# Properties predicted by machine learning for possibly hypothetical materials (not first-principles results)

Q: What does ML-r2SCAN+rVV10 with HSE06 band edges give for tungsten(110) in contact with zinc metatitanate (10−14) (ilmenite type)?
A: The electron barrier height is 1.16 eV.

Task: estimate the ML-r2SCAN+rVV10 with HSE06 band edges result for W(110) on V2O5(001) (shcherbinaite structure).
Answer: electron barrier height 0.37 eV

Q: What does ML-r2SCAN+rVV10 with HSE06 band edges give for palladium(001) in contact with aluminum nitride (10−10) (wurtzite type)?
A: The electron barrier height is 3.61 eV.

Q: What does ML-r2SCAN+rVV10 with HSE06 band edges give for yttrium(0001) in contact with magnesium oxide (001) (rock salt type)?
A: The electron barrier height is 1.97 eV.